Machine-learning estimates for known or invented materials:

Q: What does ML-r2SCAN meta-GGA give for Ga₆Hf₅Sc [No. 71]?
A: The reflectivity for light of wavelength 633 nm is 48.1 %.

Task: estimate the ML-r2SCAN meta-GGA result for AuRhLa [No. 189].
Answer: reflectivity for light of wavelength 633 nm 54.1 %

Task: estimate the ML-r2SCAN meta-GGA result for RhSrBN [No. 129].
Answer: reflectivity for light of wavelength 633 nm 49.8 %

Task: estimate the ML-r2SCAN meta-GGA result for PrY3Al3Zn [Cm].
Answer: reflectivity for light of wavelength 633 nm 52.2 %

Q: What does ML-r2SCAN meta-GGA give for GaZnYLa [No. 216]?
A: The reflectivity for light of wavelength 633 nm is 57.5 %.

Q: What does ML-r2SCAN+rVV10 give for AsN [No. 225]?
A: The reflectivity for light of wavelength 633 nm is 62.6 %.

Task: estimate the ML-r2SCAN meta-GGA result for Zr5AlCr3O14 [I4/mmm].
Answer: reflectivity for light of wavelength 633 nm 13.0 %

Task: estimate the ML-r2SCAN meta-GGA result for AlPtTi₆ [No. 200].
Answer: reflectivity for light of wavelength 633 nm 67.8 %

Task: estimate the ML-r2SCAN meta-GGA result for Ga₅AgBa₅ [No. 187].
Answer: reflectivity for light of wavelength 633 nm 52.8 %

Q: What does ML-r2SCAN meta-GGA give for Sn₅Co₈Mn₃ [No. 221]?
A: The reflectivity for light of wavelength 633 nm is 45.1 %.

Task: estimate the ML-r2SCAN meta-GGA result for MgNiPdAl [F-43m].
Answer: reflectivity for light of wavelength 633 nm 53.3 %

Q: What does ML-r2SCAN+rVV10 give for La4YSb5 [I4/mmm]?
A: The reflectivity for light of wavelength 633 nm is 36.6 %.

Q: What does ML-r2SCAN meta-GGA give for Pt₄CoFe [No. 99]?
A: The reflectivity for light of wavelength 633 nm is 69.1 %.

Q: What does ML-r2SCAN+rVV10 give for Sr₄N₂F [No. 166]?
A: The reflectivity for light of wavelength 633 nm is 16.5 %.

Task: estimate the ML-r2SCAN+rVV10 result for AgMgLiSi [No. 216].
Answer: reflectivity for light of wavelength 633 nm 47.1 %

Q: What does ML-r2SCAN meta-GGA give for Ni₉Ge₂S₂ [No. 119]?
A: The reflectivity for light of wavelength 633 nm is 66.3 %.

Q: What does ML-r2SCAN meta-GGA give for GaNi₉Ir₂ [No. 123]?
A: The reflectivity for light of wavelength 633 nm is 69.5 %.

Q: What does ML-r2SCAN meta-GGA give for Pd₂SSi [No. 31]?
A: The reflectivity for light of wavelength 633 nm is 47.2 %.

Task: estimate the ML-r2SCAN meta-GGA result for La5AgAl4 [P4/mmm].
Answer: reflectivity for light of wavelength 633 nm 60.6 %

Q: What does ML-r2SCAN meta-GGA give for Rh₃Zn₃Sc₂Mg [No. 139]?
A: The reflectivity for light of wavelength 633 nm is 55.5 %.

Q: What does ML-r2SCAN meta-GGA give for LiHfAlFeCo4 [Amm2]?
A: The reflectivity for light of wavelength 633 nm is 57.1 %.

Task: estimate the ML-r2SCAN meta-GGA result for Pt₂GaCo₃ [No. 191].
Answer: reflectivity for light of wavelength 633 nm 62.0 %

Task: estimate the ML-r2SCAN meta-GGA result for Mo3Ir4In4 [I-43m].
Answer: reflectivity for light of wavelength 633 nm 55.3 %

Q: What does ML-r2SCAN meta-GGA give for Pd₂BaGe₃ [No. 191]?
A: The reflectivity for light of wavelength 633 nm is 59.7 %.